Approximate values: calculated results with some random noise added.

At the approximate r2SCAN (Ansatz, unrelaxed) level, the change in electron barrier height (ΔΦ_B,n) for Sb for Si in plane 1 (site 1, with 3 Ge and 1 Si as neighbours) at a contact of amorphous Ti0.50(Si,Ge)0.50 on Si0.5Ge0.5, sample 15 is -0.54 eV.
For the change in electron barrier height (ΔΦ_B,n) of P for Si in plane 2 (site 2, with 1 Zr and 4 Si as neighbours) at a contact of amorphous Zr0.50Si0.50 on Si, sample 2, approximate r2SCAN (VASP, unrelaxed, k points: 4) yields about -0.1 eV.
With the approximate r2SCAN (VASP, relaxed, k points: 6) functional, the change in electron barrier height (ΔΦ_B,n) for B for Si in plane 5 (site 2, with 4 Si as neighbours) at a contact of amorphous Ti0.50Si0.50 on Si, sample 20 works out to 1.06 eV.
Here the change in electron barrier height (ΔΦ_B,n) for B in a void of the film (site 2, with 3 Hf and 5 Si as neighbours) at a contact of amorphous Hf0.50Si0.50 on Si, sample 3 is given by approximate HSE06 (VASP, unrelaxed) as about 0.02 eV.
Within approximate HSE06+SOC, the change in electron barrier height (ΔΦ_B,n) for the Ga-doped a-Ti0.50Si0.50/Si contact (sample 23, dopant on Si site 1 in plane 2, with 4 Si neighbors) comes to 0.26 eV.
[approximate HSE06+SOC] The change in electron barrier height (ΔΦ_B,n) for Se for Ge in plane 4 (site 7, with 1 Ge and 3 Si as neighbours) at a contact of amorphous Ti0.50(Si,Ge)0.50 on Si0.5Ge0.5, wide sample 3 is -0.45 eV.
With exchange and correlation described by approximate r2SCAN (VASP, relaxed, force limit: 0.01), the change in electron barrier height (ΔΦ_B,n) for the Se dopant occupying void site 2, surrounded by 2 Ti and 6 Si atoms, in the film of amorphous-Ti0.50Si0.50-on-Si contact sample 1 is about 0.02 eV.
Q: What is the approximate r2SCAN (VASP, relaxed) change in electron barrier height (ΔΦ_B,n) for the Al-for-Si substitution in layer 1 of a-Ti0.50Si0.50/Si interface sample 10 (site 2, NN: 2 Ti + 2 Si)? A: about 0.21 eV.
For S_Si in the film at the a-Ti0.50Si0.50/Si interface (wide sample 9, site 8, coordination: 5 Ti, 3 Si), approximate HSE06+SOC gives the change in electron barrier height (ΔΦ_B,n) as 0.05 eV.
Estimated change in electron barrier height (ΔΦ_B,n) for Sb for Si in plane 1 (site 2, with 2 Mo and 3 Si as neighbours) at a contact of amorphous Mo0.33Si0.67 on Si, sample 1 (approximate HSE06+SOC): about -0.1 eV.
For As for Si in plane 4 (site 1, with 4 Si as neighbours) at a contact of amorphous Ti0.50Si0.50 on Si, sample 3, we find the approximate HSE06+SOC change in electron barrier height (ΔΦ_B,n) to be -0.5 eV.
The short answer is that the approximate r2SCAN (Ansatz, unrelaxed) change in electron barrier height (ΔΦ_B,n) for P for Si in plane 4 (site 1, with 1 Ge and 3 Si as neighbours) at a contact of amorphous Ti0.50(Si,Ge)0.50 on Si0.5Ge0.5, sample 4 is -0.5 eV.
